Surrogate-model predictions

## monoclinic HfO2, Hf monovacancy with an extra Cu atom between lattice sites as its nearest neighbour
surrogate HSE06 results
pair binding energy at total charge -1: 4.41 eV